ML-r²SCAN+rVV10 predicts that the ZrTe5(010)/YB4(001) interface (remark: this method failed a lab check) has an interfacial work of separation of 1.51 J/m^2. ML-r²SCAN+rVV10 predicts that the K2Te(111)/InSb(111)A interface (remark: this method failed a lab check) has an interfacial work of separation of 0.44 J/m^2. ML-r²SCAN+rVV10 predicts that the MgO(100)/TiCoSb(100) interface (remark: this method failed a lab check) has an interfacial work of separation of 1.00 J/m^2. ML-r²SCAN+rVV10 predicts that the YF3(010)/SnTe(100) interface, lattice match 2 (remark: this method failed a lab check) has an interfacial work of separation of 0.28 J/m^2. ML-r²SCAN+rVV10 gives the TaC(100)/SrZnF4(001) interface (remark: this method failed a lab check) an interfacial work of separation of 1.06 J/m^2. ML-r²SCAN+rVV10 predicts that the Ta3AlC2(0001)/Na2PtO2(011) interface (remark: this method failed a lab check) has an interfacial work of separation of 1.50 J/m^2. ML-r²SCAN+rVV10 predicts that the LiRhO2(10-14)/LaOF(100) interface, lattice match 2 (remark: this method failed a lab check) has an interfacial work of separation of 1.28 J/m^2. ML-r²SCAN+rVV10 gives the Cr3C2(001)/NiSi(011) interface (remark: this method failed a lab check) an interfacial work of separation of 3.81 J/m^2. ML-r²SCAN+rVV10 predicts that the Nb(110)/YNbO4(010) interface (remark: this method failed a lab check) has an interfacial work of separation of 1.82 J/m^2. ML-r²SCAN+rVV10 predicts that the CoSn(10-10)/Ge(100) interface (remark: this method failed a lab check) has an interfacial work of separation of 2.31 J/m^2. ML-r²SCAN+rVV10 predicts that Fm-3m NaF(100) on Pmc21 AlGaN2(010) [wurtzite (10-10)] (remark: this method failed a lab check) has an interfacial work of separation of 0.72 J/m^2. ML-r²SCAN+rVV10 predicts that Pnnm OsP2(101) on R3m BaTiO3(11-20) (remark: this method failed a lab check) has an interfacial work of separation of 1.32 J/m^2. ML-r²SCAN+rVV10 predicts that the MgAu(110)/SnO2(100) interface (remark: this method failed a lab check) has an interfacial work of separation of 1.90 J/m^2. ML-r²SCAN+rVV10 gives the MgMoO4(010)/W5Ge3(110) [I4/mcm] interface (remark: this method failed a lab check) an interfacial work of separation of 1.08 J/m^2. ML-r²SCAN+rVV10 predicts that Im-3m Cs(110) on P42/mnm SnO2(100) (remark: this method failed a lab check) has an interfacial work of separation of 1.24 J/m^2. ML-r²SCAN+rVV10 gives the Fe(110)/Ag3Sn(100) interface (remark: this method failed a lab check) an interfacial work of separation of 2.95 J/m^2.